Machine-learning estimates, not calculations

[ML-predicted r²SCAN+rVV10] monoclinic NbSb2 (20-1)/B2 TiRe (110) interface: work of separation = 3.25 J m-2
[ML-predicted r²SCAN+rVV10] orthorhombic RuGa2 (010)/cubic GeTe (110) interface: work of separation = 1.7 J m-2
[ML-predicted r²SCAN+rVV10] hexagonal MnSb (10-10)/bcc Li (111) interface: work of separation = 1.81 J m-2
[ML-predicted r²SCAN+rVV10] cubic TiIr3 (110)/tetragonal Hf3Ge2 (100) interface: work of separation = 5.35 J m-2
[ML-predicted r²SCAN+rVV10] ZnTiO3 (10−14) (ilmenite type) covered by Ca (001) (remark: this method failed a lab check: a work of adhesion's change between two substrates): work of separation = 2.1 J m-2
[ML-predicted r²SCAN+rVV10] cubic YSe (100)/δ-UO3 (110) interface (remark: this method failed a lab check: work of separation): work of separation = 2.2 J m-2
[ML-predicted r²SCAN+rVV10] ZrN (110) (rock salt type) covered by Li (110) (remark: this method has passed no lab check, and failed one on pairs that react): work of separation = 2.3 J m-2
[ML-predicted r²SCAN+rVV10] tetragonal Zr2Si (001)/cubic ScAl3 (100) interface: work of separation = 3.71 J m-2
[ML-predicted r²SCAN+rVV10] fcc Th (100)/rock-salt TbAs (100) interface: work of separation = 2.1 J m-2
[ML-predicted r²SCAN+rVV10] orthorhombic Cr3C2 (101)/cubic TiCoSb (110) interface (remark: this method failed a lab check: work of separation): work of separation = 3.32 J m-2
[ML-predicted r²SCAN+rVV10] tetragonal CdSiAs2 (101)/orthorhombic PdSe2 (001) interface: work of separation = 0.39 J m-2
[ML-predicted r²SCAN+rVV10] I-42d MgGeP2(001) on P43212 Cu2S(101): work of separation = 0.92 J m-2
[ML-predicted r²SCAN+rVV10] hexagonal TiB2 (10-11)/orthorhombic Ag2SiO3 (001) interface (remark: this method failed a lab check: work of separation): work of separation = 2.68 J m-2
[ML-predicted r²SCAN+rVV10] cubic LuRh2 (110)/TaN (10-11) (P-62m) interface: work of separation = 3.56 J m-2
[ML-predicted r²SCAN+rVV10] P63/mmc Ru(0001) on Fd-3m Bi2Ru2O7(111): work of separation = 2.8 J m-2
[ML-predicted r²SCAN+rVV10] Pnma GdScO3(001) on R-3m RbYS2(10-14): work of separation = 0.83 J m-2
[ML-predicted r²SCAN+rVV10] L12 VIr3 (110)/hexagonal La (0001) interface: work of separation = 4.44 J m-2
[ML-predicted r²SCAN+rVV10] Cmcm BaPd(111) on P-3m1 Sb2Te(0001): work of separation = 1.06 J m-2
[ML-predicted r²SCAN+rVV10] orthorhombic BaSiO3 (001)/rhombohedral LiCoO2 (10-14) interface: work of separation = 0.99 J m-2
[ML-predicted r²SCAN+rVV10] Ccce AuSn4(001) on P63/mmc AuSn(10-10): work of separation = 1.26 J m-2
[ML-predicted r²SCAN+rVV10] HfSi (111) (FeB type) covered by Sr (001) (remark: this method has passed no lab check, and failed one on pairs that react): work of separation = 1.52 J m-2
[ML-predicted r²SCAN+rVV10] hexagonal PtSn (10-10)/hexagonal PdTe (10-11) interface: work of separation = 1.36 J m-2
[ML-predicted r²SCAN+rVV10] cubic SrMg (100)/hexagonal YB2 (11-20) interface: work of separation = 2.1 J m-2
[ML-predicted r²SCAN+rVV10] hexagonal Be (0001)/β-KBiS2 (10-14) interface (remark: this method failed a lab check: work of separation): work of separation = 0.78 J m-2